Estimates, from a fitted model

The room-temperature ML-estimated room-temperature thermal conductivity of Zr0.44Ti0.56CoSb is 18.7 W/(m K).
The room-temperature ML-estimated Debye temperature of Nb0.9Ir1.1 is 393 K.
The room-temperature ML-estimated forbidden gap of MgAg2SnTe4 is 1.08 eV.
The room-temperature ML-estimated forbidden gap of Ca2YIrO6 is 0.54 eV.